Machine-learning estimates, not calculations

surrogate HSE06 predicts that the Hf_Ga-Li_Ga pair in wurtzite GaN in P63mc has a binding energy in the neutral charge state of 3.36 eV. ML-predicted HSE06 gives the C_i-Cu_i pair in monoclinic HfO2 in P21/c a binding energy with pair and constituents neutral of 2.48 eV. ML-predicted HSE06 predicts that substitutional Mg on the Zn site with Al at a site normally held by Zn as its nearest neighbour in zinc-blende ZnSe has an equilibrium binding energy at the valence band's top of 0.07 eV. ML-predicted HSE06 predicts that substitutional manganese on the aluminum sublattice paired with a V_Al vacancy in wurtzite AlN (remark: shallow levels aren't counted) has a transition level for +1/0 relative to the VBM of 1.44 eV. ML-HSE06 gives the 1NN complex of a single Li atom replacing Ge with substitutional Zr on the Ge site in quartz-type GeO2 an association energy for Li_Ge(0) + Zr_Ge(0) → Li_Ge–Zr_Ge(0) of 1.27 eV. estimated HSE06 predicts that the Hf_In substitutional defect adjacent to Cl occupying one As site in CuAu-I ordered InGaAs2 in P-4m2 (an ordered alloy) has a binding energy of the +3 complex of -0.59 eV. estimated HSE06 predicts that Ca on Zr's site next to Te on O's site in monoclinic ZrO2 has a binding energy (positive if they attract) (Ca_Zr(0) + Te_O(+4) → Ca_Zr–Te_O(+4)) of 2.77 eV. estimated r2SCAN predicts that interstitial Fe atoms [+1] in 4H-SiC has a migration barrier of 2.35 eV. surrogate HSE06 predicts that Be interstitial in charge state +2 in GaP in F-43m (zinc-blende) has a kinetic barrier to long-range diffusion of 0.75 eV. ML-HSE06 predicts that a complex of a Be_i interstitial and interstitial chlorine in beta-Ga2O3 has a binding energy (positive if they attract) (between neutral defects) of 1.79 eV. surrogate r2SCAN gives diffusing Cu interstitials carrying total charge +1 in bulk 2H-WSe2 a migration barrier of 0.62 eV. ML-r2SCAN predicts that I migration by the interstitial mechanism in Cu2O in Pn-3m (cuprite, charge +1) has an activation energy for migration of 0.37 eV. ML-estimated HSE06 predicts that a vacancy of In next to interstitial Co in bixbyite In2O3 (remark: shallow levels aren't counted) has a +2/+1 charge-state transition energy above the VBM of 1.06 eV. estimated HSE06 predicts that an extra O atom between lattice sites and the Si-on-Cd substitution on neighbouring sites in zinc-blende CdTe (remark: shallow levels aren't counted) has a location of ε(+2/0) above the valence band edge of 1.26 eV. ML-HSE06 predicts that the Co_i defect next to the Co interstitial in diamond cubic Si in Fd-3m has a binding energy (attraction positive) for Co_i(+1) + Co_i(+1) → Co_i–Co_i(+2) of -0.26 eV. ML-HSE06 predicts that the Na_i defect directly beside the O monovacancy in α-quartz SiO2 (remark: shallow levels aren't counted) has an energy of the 0/-1 transition above the valence band top of 6.55 eV.